Formula; Space group; Method; Result
tetragonal Ga2Hf2Sc3Zr9; P4/mmm; ML-r2SCAN; shear modulus of elasticity 42 GPa
orthorhombic Ni2SnY2; Immm; ML-r²SCAN+rVV10; formation energy from the elements -0.6 eV atom⁻¹
(0001) rhombohedral KTe2Y surface; R-3m; ML-r²SCAN+rVV10; valence band maximum below the vacuum level 2.0 eV
orthorhombic BaS4SnZn2; Imma; ML-HSE06; high-frequency dielectric constant 6.7